| Crystal | Symmetry | System | Method | Remark | Result |
|---|---|---|---|---|---|
| junction between β-Al0.25In0.25Ga1.5O3 and β-(In0.125Ga0.875)2O3 (substrate: β-Al0.5Ga1.5O3(001)) | - | - | an ML model of a dielectric-dependent hybrid with spin–orbit coupling | this method failed a lab check | conduction band offset of β-In0.25Ga1.75O3 with respect to β-Al0.25In0.25Ga1.5O3 -0.2 eV |
| amorphous Ga8As6In5S81 | - | - | ML-r2SCAN+D3 | a learned potential made the glass | estimated energy gap excluding band tails 1.7 eV |
| Sr3Al10Bi2Rh10 | P-1 | - | ML-DFT-r2SCAN | - | estimated VBM–CBM gap 0.0 eV |
| ScWB4 | Pbam | (010) surface | ML-DFT-r2SCAN | - | specific surface energy 2.9 J/m^2 |
| YAmScBiO6 | R3 | - | ML-r2SCAN+rVV10 | - | shear modulus G 58 GPa |
| GaBiSe3 | P1 | substitutional fluorine on the selenium site (F_{Se}) | ML-r2SCAN+rVV10 with HSE06 band edges | further charges may be stable | (+1/0) defect level above the top of the valence band 1.5 eV |
| ordered Sr0.75Ca0.25Ir2 | I-43m | - | ML-DFT-PBEsol | - | shear modulus G 55 GPa |
| amorphous silicon phosphorus lanthanum zinc oxide (P/(Si+P+La+Zn) = 0.25, La/(Si+P+La+Zn) = 0.17, Zn/(Si+P+La+Zn) = 0.1) | - | - | ML-DFT-r2SCAN | a learned potential made the glass | static relative permittivity ε_r 7.2 |
| LaCu2 on a CdTe(001) substrate | - | - | ML-DFT-r2SCAN | - | interface energy -1.1 J/m^2 |
| V3Ge on a β-Ga2O3(001) substrate | - | - | ML-r2SCAN with HSE06 band edges | this method failed a lab check | n-type Schottky barrier 0.1 eV |
| amorphous Al50Sr18Mg16Si16 oxide | - | - | ML-DFT-r2SCAN | a learned potential made the glass | estimated gap with tail states 4.1 eV |
| amorphous SiO2/HfO2 gate stack with 50% Ca–50% Zr oxide dipole layer | - | - | ML-DFT-r2SCAN | a learned potential made the glass; this method failed a lab check; the HfO2 is largely crystalline | ΔV_th -0.49 V |
| Zr3Ni4As4 | I-42m | - | ML-DFT-HSE06 | - | ε_inf 16 |
| rhombohedral Sb2Te3(0001) covered by tetragonal TiH2(101) | - | - | ML-r2SCAN+rVV10 with HSE06 band edges | this method failed a lab check | n-type Schottky barrier -0.3 eV |
| KH2S3 | P-1 | - | ML-r2SCAN+rVV10 | - | static dielectric constant κ 5.5 |
| Fd-3m LaNi2(110) on Pnnm Bi2O2S(021) | - | - | ML-r2SCAN+rVV10 with HSE06 band edges | this method failed a lab check | n-type Schottky barrier -0.6 eV |